C5H8N2O4S (P21/c, No. 14) | ML-r²SCAN+rVV10 | compression modulus 17.5 GPa
Ni2Cu3Au4 (I4/mmm, No. 139) | ML-r²SCAN | compression modulus 168 GPa
HfZr4C5 (I4/mmm, No. 139) | ML-r²SCAN | compression modulus 235 GPa
MgAu3In3 (R-3, No. 148) | ML-r²SCAN | compression modulus 78 GPa
NaGd4B4O2N (P-3m1) | ML-r²SCAN | compression modulus 117 GPa
Pd3Cu4Ag (Im-3m, No. 229) | ML-r²SCAN | compression modulus 162 GPa
Pt5BaPd4 (P4/mmm) | ML-r²SCAN | compression modulus 158 GPa
Ba2Li7P24 (R-3, No. 148) | ML-DFT-LDA | compression modulus 38.3 GPa